ML estimates for real and hypothetical materials (not simulated directly).

ML-r2SCAN+rVV10 run on amorphous Al42Sc34Ni19Si5 oxide (remark: a learned potential made the glass) finished: E = 130 GPa
ML-r2SCAN+rVV10 run on amorphous Ge15Se48Te37 (remark: a learned potential made the glass) finished: E = 16.0 GPa
ML-r2SCAN+rVV10 run on amorphous Si81Zr11B8 oxide (remark: a learned potential made the glass) finished: E = 61 GPa
ML-r2SCAN run on Fe₀.₇₃Zn₀.₀₉La₀.₀₃Si₀.₁₅ glass (remark: a learned potential made the glass; the modulus is about 15% above a fully relaxed glass's) finished: E = 129 GPa
ML-r2SCAN+rVV10 run on amorphous La₀.₅₇Pb₀.₃₇Hf₀.₀₆O₁.₃₄₅ (remark: a learned potential made the glass) finished: E = 54 GPa
ML-r2SCAN+rVV10 run on amorphous Ba40P25Zr21Ti14 oxide (remark: a learned potential made the glass) finished: E = 54 GPa
ML-r2SCAN+rVV10 run on amorphous hafnium zirconium oxynitride (Zr/(Hf+Zr) = 0.23, N/(N+O) = 0.41) (remark: a learned potential made the glass) finished: E = 161 GPa
ML-r2SCAN+rVV10 run on amorphous Sc₀.₆₆Zr₀.₃₄O₁.₆₇ (remark: a learned potential made the glass) finished: E = 141 GPa